Task: estimate the ML-HSE06 result for TiSnNbO6 (P-31c).
Answer: estimated energy gap 0.00 eV

Task: estimate the ML-r2SCAN with HSE06 band edges result for V3Rh on GaAs(110) (remark: this method failed a lab check).
Answer: n-type Schottky barrier height 0.57 eV

Q: What does ML-r2SCAN+rVV10 with HSE06 band edges give for single-layer WSSe (Se side down) on a Fe(100) electrode (remark: this method failed a lab check)?
A: The n-type Schottky barrier height is 0.63 eV.

Q: What does ML-HSE06+SOC give for a Zn₀.₃₁₂₅Mg₀.₆₈₇₅S₀.₉₃₇₅Te₀.₀₆₂₅/AlAs₁₋ₓPₓ (x = 0.75) heterostructure, pseudomorphic on AlAs(110) (remark: this method failed a lab check)?
A: The electron barrier from the first layer into the second layer is -0.25 eV.